Machine-learning estimates, not calculations

ML-predicted r2SCAN+rVV10 gives the Cu₃NbS₄(100) (P4̄3m)/BaMoO₄(001) (I4₁/a) interface a work of separation of 0.83 J/m².
ML-predicted r2SCAN+rVV10 predicts that the MgCu₂(100) (Fd3̄m)/NbGa₃(001) (I4/mmm) interface has a work of separation of 2.69 J/m².